Rough figures, taken from calculations and perturbed at random

[approximate HSE06] wurtzite GaN, Mn on Ga's site next to Zn on Ga's site: binding energy of the pair in charge state +1 = 1.38 eV